Surrogate-model predictions

Formula & Space group & Case & Method & Remark & Result \\
\hline
monoclinic HfO2 & P2_1/c & H–Si complex (H_i–Si_O) & ML-HSE06 & shallow levels aren't counted & charge-state transition level (+/-) referenced to the VBM 3.16 eV \\
wurtzite AlN & P6_3mc & Ti–Sn complex (Ti_Al–Sn_Al) & ML-HSE06 & shallow levels aren't counted & charge-state transition level (2+/+) referenced to the VBM 2.94 eV \\